Estimates, from a fitted model

# ML-estimated lattice constant a [Å]; ML-estimated enthalpy of formation [eV/atom]; ML-estimated compression modulus [GPa]; ML-estimated melting point [K]; ML-estimated Debye temperature θ_D [K]
Bi6 S8 Sn1 [#148]: 5.46 -0.34 43 1000 187
Pr1.7Bi0.3Ru2O6.94 [#227]: 11.0 -2.26 180 1800 443
Cd31 Si20 [#140]: 8.3 0.08 65 800 255
Ho2MgTe4 [Fd-3m]: 12.4 -1.42 45 1600 177
Cs1 F4 Ga1 [#127]: 7.0 -3.07 36 930 271
YH3C3O6 [#167]: 11.9 -1.56 36 700 363
Ca4ZnGa11.05Ge0.95 [#229]: 8.4 -0.41 58 990 315
Rh2FePO6 [R3]: 6.5 -1.58 150 1300 401
Er4Sb6O7 [Im-3m]: 4.19 -2.30 77 1600 241
B9 Br5 Cs1 Ga1 H5 [#129]: 10.6 -0.57 13 600 184
Ge0.74V0.21O1.6C0.4 [#136]: 8.5 -1.59 53 1200 359
Co1 Ge6 [#194]: 5.60 -0.04 90 760 327
Cs2CdF4 [I4/mmm]: 4.53 -2.77 35 990 212
MnGaCoAu [F-43m]: 6.19 -0.23 150 1200 245
LaNi1.666Si0.034P2 [#139]: 4.12 -1.07 110 1700 397
Cl9 Tl1 W3 [#147]: 9.7 -0.97 20 710 143
As1 Pt1 Sm1 [#187]: 4.31 -1.30 110 1900 245
Mg1 Sb1 Tm1 [#189]: 6.4 -0.76 60 1800 266
Cs2 I6 Rb1 Sc1 [#164]: 10.7 -1.66 11 920 108
K5 Se23 V21 [#176]: 9.2 -1.01 39 1600 231
Ge1 Sb1 Te3 [#148]: 6.9 -0.13 35 780 175
Li1 Mn1 O3 [#161]: 4.82 -1.88 110 1200 632
CoSF [P4/nmm]: 4.15 -1.31 73 1100 376
Al1 O8 Rb1 W2 [#164]: 5.77 -2.49 39 1400 299